# Surrogate-model predictions for known or invented materials (not first-principles results)

According to ML-r2SCAN with HSE06 band edges, IrTe2 on Si(110), with segregated Zr (remark: this method failed a lab check) has a Schottky barrier Φn of 0.5 eV.
At the ML-r2SCAN with HSE06 band edges level, a film of Ir on O-terminated diamond (111) (remark: this method failed a lab check) shows a Schottky barrier Φn of 3.6 eV.
According to ML-r2SCAN with HSE06 band edges, AuCu3 on β-Ga2O3(010) (remark: this method failed a lab check) has a Schottky barrier Φn of 1.3 eV.
At the ML-r2SCAN with HSE06 band edges level, a film of TiCr₂ on ZnO (000-1) (remark: this method failed a lab check) shows a Schottky barrier Φn of 0.2 eV.